# Output of a DFT surrogate for possibly hypothetical materials (not calculations)

Compound & Symmetry & Case & Functional & Median relaxation time τ of the heat carriers [ps] \\
\hline
YHg(CO$_3$)$_2$ & P$\bar{1}$ & evaluated at temperature T = 300 K & ML-DFT (r2SCAN) & 4.7 \\
Ba$_3$Ca$_2$Cu$_2$Sb$_4$ & P$\bar{3}$m1 & evaluated at temperature T = 300 K & ML-r²SCAN+rVV10 & 10.8 \\